# Properties predicted by machine learning for real and hypothetical materials (not simulated directly)

When Mg as a dilute alloying solute in fcc Ga is calculated with ML-DFT (r2SCAN), the heat of solution from its element is -0.09 eV.
We ran ML-r2SCAN+rVV10 on Cs2LiGaN2 (space group Cmce) (at 300 K) and found that its isotopically pure lattice thermal conductivity is 2.49 W/(m K).
We ran an ML model of a dielectric-dependent hybrid+SOC on SrZrO3/NaSbO3 on GdAlO3(001) (remark: this method failed a lab check) and found that its electron barrier from the first layer into the second is -2.67 eV.
When Sc6Fe9Se2N8 (space group No. 69) is calculated with ML-DFT-PBEsol, the phonon-limited resistivity at 300 K is 94 μΩ cm.